Wherever a method is named below, the value is a machine-learned estimate of what it would give, not a calculation or measurement. Some random noise has been added.

With exchange and correlation described by ML-predicted HSE06, the interstitial trapping energy (energy before capture minus energy after, neutral charge states throughout) for the complex formed when an interstitial Ti atom joins the dopant-decorated vacancy GaV in diamond cubic Si (Fd-3m) is 2.64 eV.
The ML-predicted r2SCAN data give the segregation energy for the N_i defect at the interface between Hf5Ge3 and SiGe(001) (remark: an idealized interface) as about -3.0 eV.
With ML-predicted HSE06, the binding energy of the complex for neutral defects (energy released on pairing) for a complex of an interstitial vanadium atom and a carbon-for-silicon substitution in zinc blende Si0.5Ge0.5 (long-range-ordered alloy) is about 0.8 eV.
Entry for an interstitial Ag atom placed at the Lu3Si5-on-Ge(111) interface (remark: an idealized interface): ML-predicted r2SCAN segregation energy (minimum dopant energy over interface sites minus its energy within the semiconductor) = -2.9 eV.
Property: dopant segregation energy (best interface site relative to the semiconductor interior, negative if the interface is preferred); system: an extra Au atom between lattice sites at the interface that SiGe3(001) forms with amorphous Hf0.7Ga0.3O1.85 (remark: an idealized interface; a learned potential made the glass); ML-predicted r2SCAN value: about -0.90 eV.
Here the best-site segregation energy (interface minus semiconductor interior) for an extra Ag atom between lattice sites in the interfacial region of Pt/Ge(111) (remark: an idealized interface) is given by ML-predicted r2SCAN as about -2.01 eV.
Q: What is the ML-predicted r2SCAN best-site segregation energy (interface minus semiconductor interior) for the Bi-on-Ge substitution at the LaPt5 (relaxed from COD 1523073)/Ge(111) interface (remark: an idealized interface)? A: -1.4 eV.
In the ML-predicted HSE06 description of the (As_O + V_Sc) complex in cubic O3Sc2 (Ia-3), the E_bind (positive = bound) for neutral pair from neutral constituents is about 4.9 eV.
